Estimated by a model fitted to DFT

Ir(111) on Sr-ended SrVO3(001) (cubic perovskite structure) by estimated r²SCAN+rVV10 (remark: this method has passed no lab check, and failed one on pairs that react) => work of separation 1.5 J m-2
orthorhombic ZrPtGe(001) deposited on bcc Mo(111) by estimated r²SCAN+rVV10 => work of separation 4 J m-2
tetragonal NbP(103) deposited on CsCl-type PrHg(110) by estimated r²SCAN+rVV10 => work of separation 2.1 J m-2
Al₃Sc(111) in contact with NiSi(210) by estimated r²SCAN+rVV10 (remark: this method has passed no lab check, and failed one on pairs that react) => work of separation 2.7 J m-2
Pm-3m NdZn(110) on Fm-3m BaSe(100) by estimated r²SCAN+rVV10 (remark: this method failed a lab check: work of separation) => work of separation 0.8 J m-2
D022 NbGa₃(112) deposited on tetragonal BiOF(001) by estimated r²SCAN+rVV10 (remark: this method failed a lab check: work of separation) => work of separation 0.9 J m-2
Rh(001) on NbC(110) (rock salt structure) by estimated r²SCAN+rVV10 (remark: this method has passed no lab check, and failed one on pairs that react) => work of separation 5.1 J m-2
Fm-3m LuS(100) on Ia-3 Lu2O3(100) by estimated r²SCAN+rVV10 (remark: this method failed a lab check: work of separation) => work of separation 1.3 J m-2
R-3c LaAlO3(0001) on P63/mmc SrIn2P2(0001) by estimated r²SCAN+rVV10 => work of separation 1 J m-2
R3m MoS2(0001) on Fd-3m Ge(111) by estimated r²SCAN+rVV10 => work of separation 0.4 J m-2
Fm-3m VH2(110) on Pnma LaYO3(100) by estimated r²SCAN+rVV10 (remark: this method failed a lab check: work of separation) => work of separation 1.8 J m-2
orthorhombic HfTe₅(021) deposited on AlB2-type YSi₂(101̄1) by estimated r²SCAN+rVV10 => work of separation 0.9 J m-2
cubic TbHg(100) deposited on fcc Rh(100) by estimated r²SCAN+rVV10 => work of separation 4.5 J m-2
Y(0001) in contact with Sr-ended SrHfO₃(010) by estimated r²SCAN+rVV10 (remark: this method failed a lab check: a work of adhesion's change between two substrates) => work of separation 1.5 J m-2
fluorite-type HgF₂(100) deposited on antifluorite Li₂O(111) by estimated r²SCAN+rVV10 => work of separation 0.8 J m-2
orthorhombic PtGe(011) deposited on fluorite-type NiSi₂(110) by estimated r²SCAN+rVV10 => work of separation 1.7 J m-2
PbFCl-type CaHBr(001) deposited on trigonal BaSb₂O₆(101̄2) by estimated r²SCAN+rVV10 => work of separation 0.5 J m-2
Pbam Ru5Si3(100) on P4/nmm PaAs2(001) by estimated r²SCAN+rVV10 => work of separation 3.2 J m-2
cubic ZrRu(110) deposited on orthorhombic Sb₂S₃(100) by estimated r²SCAN+rVV10 (remark: this method failed a lab check: work of separation) => work of separation 2.5 J m-2
C15 MgCu₂(111) deposited on hexagonal Tb(101̄1) by estimated r²SCAN+rVV10 => work of separation 2.9 J m-2
Zr(0001) in contact with Ta-ended Ta₂B(001) by estimated r²SCAN+rVV10 (remark: this method has passed no lab check, and failed one on pairs that react) => work of separation 4 J m-2
bcc W(110) deposited on cubic Tl₂PtCl₆(110) by estimated r²SCAN+rVV10 (remark: this method failed a lab check: work of separation) => work of separation 1.1 J m-2
P42/mnm SnO2(110) on Cmc21 Ag2GeS3(110) by estimated r²SCAN+rVV10 => work of separation 1 J m-2
P4mm BaTiO3(100) on Pnma ThSe2(100) by estimated r²SCAN+rVV10 => work of separation 0.4 J m-2
tetragonal MoSi₂(001) deposited on cubic Ar(111) by estimated r²SCAN+rVV10 (remark: this method failed a lab check: work of separation) => work of separation 0.2 J m-2
orthorhombic MoP₂(010) deposited on cubic YH₂(111) by estimated r²SCAN+rVV10 => work of separation 2 J m-2
cubic ScPt₃(110) deposited on tetragonal CuAlSe₂(110) by estimated r²SCAN+rVV10 (remark: this method failed a lab check: work of separation) => work of separation 2.1 J m-2
Cu(001) on ZrO2(111) (baddeleyite structure) by estimated r²SCAN+rVV10 (remark: this method failed a lab check: a work of adhesion's change between two substrates) => work of separation 1 J m-2
Sc(0001) on Ti-ended TiB2(0001) (aluminium diboride structure) by estimated r²SCAN+rVV10 (remark: this method has passed no lab check, and failed one on pairs that react) => work of separation 3.4 J m-2
hexagonal LaZn₅(112̄1) deposited on hexagonal Co(101̄1) by estimated r²SCAN+rVV10 => work of separation 3.3 J m-2
fcc Cu(111) deposited on L12 VIr₃(110) by estimated r²SCAN+rVV10 => work of separation 4 J m-2
hexagonal Ti₂AlC(0001) deposited on tetragonal NbP(101) by estimated r²SCAN+rVV10 => work of separation 4.9 J m-2